Estimates, from a fitted model

# ML-estimated highest optical phonon frequency [cm-1]; ML-estimated bulk modulus [gigapascals]; ML-estimated melting temperature T_m [K]; ML-estimated coefficient of thermal conductivity [W m⁻¹ K⁻¹]
BiS (P63/mmc) 240 42.7 932 0.95
PrNi3.75Pt1.25 (P6/mmm) 290 152 1789 26.9
GdLaO₃ (gadolinium lanthanum oxide) 580 135 2516 2.12
CrAsH₆CNO₅ 2900 29.6 655 1.53
Cs₂Nb₂As₂O₁₁ 1000 50.1 1372 1.57
K2Zn5As4W2O22 1000 61 1251 1.51
Bi₆Fe₄Ga₄O₂₁ (bismuth iron gallium oxide) 760 101 1368 2.86
CBrSb 1200 12.7 504 3.10
NiS₀.₀₅O₀.₉₅ 470 186 2076 17.4
Ti₃GaC₂ (titanium gallium carbide) 670 175 2293 30.0
KLi₂(NH₂)₃ 3100 20.0 581 2.44
LiGaC 610 109 1394 21.1
ZnCoHBrO5 1800 50 870 1.61
KGeAsO₅ 990 71 1294 3.12
Na₀.₇₅Fe₀.₂Co₀.₈O₂ (sodium iron cobalt oxide) 650 100 1336 4.23
half-Heusler HfRuSb 220 156 2050 13.4
SmNi₁.₂Rh₁.₈C (samarium nickel rhodium carbide) 600 171 1594 9.4
H₃Ba₂NbN₄ 2300 53 1233 2.14
Na₂ZrHF₇ 1200 33.8 716 1.29
SrCaF4 (P4/nmm) 370 72 1512 3.96
Mg₃Au₇O₁₃Cl 680 126 1301 5.5
CKN₂Rb 1900 27.8 875 1.88
Sr2SnI4N4 1200 20.4 815 1.03
AsBiOs 270 132 1352 5.7
Mn₃Ge₂Te₆ 270 28.3 958 1.60
Rb₃TiO₈ (rubidium titanium oxide) 870 35.0 982 1.04
Yb₄TiO₈ (ytterbium titanium oxide) 720 159 2469 2.88
NaSmSe₂ (sodium samarium selenide) 180 39.1 1669 2.39
KCaO₂ (potassium calcium oxide) (#59) 620 62 1533 4.91
Ho2IrGa2 230 101 1597 11.0
Cs2KCoC6N6 2100 21.5 662 1.42
Rb3NdAs2 180 20.4 1142 0.91